Surrogate-model predictions

Task: estimate the surrogate r2SCAN+rVV10 result for Imm2 Cu$_{2}$SnTe$_{3}$(010)/Pnma SrZnO$_{2}$(001) (remark: this method failed a lab check: work of separation).
Answer: W$_{sep}$ 1 J/m²